# Predictions of a model fitted to DFT for materials that may not exist (not calculations)

Calculations on tetragonal In2GeS (#122) (temperature: 300) with ML-r2SCAN+rVV10 yield an isotropic average of the lattice thermal conductivity tensor at 300 K without isotopic disorder (phonon Boltzmann equation, r2SCAN meta-GGA) of 8.2 W/mK.
With ML-r2SCAN+rVV10 with HSE06 band edges, we obtain for tetragonal SnO2(100) grown on pyrochlore Gd2Ti2O7(100) (remark: 4f levels left out) a valence band offset (film relative to the substrate) of -0.23 eV.
With ML-HSE, we obtain for monoclinic Mg2Mn3Cr3As4O21 (#12) an estimated band gap of 2.58 eV.
Calculations on rhombohedral ordered MgTe0.5S0.5 (#166) with ML-HSE yield an ion-clamped dielectric constant of 6.44.
With ML-r2SCAN+rVV10, we obtain for Zn(0001) on Ni2Si(101) (Co2Si structure) (remark: this method failed a lab check) a W_sep of 2.37 J/m^2.
With ML-r²SCAN, we obtain for tetragonal Mn3RhIn12 (#123) a plasma energy ħω_p of 4.47 eV.
With ML-r²SCAN, we obtain for the largely disordered CdCa/amorphous ZrO2 interface, interfacial oxygen 4.5 nm⁻² (remark: a learned potential made the glass) an unrelaxed Wad of 3.47 J/m^2.
With ML-r2SCAN+rVV10, we obtain for the (010) surface of Mg10ZrSc3N11 (P1) an ionization energy of 3.72 eV.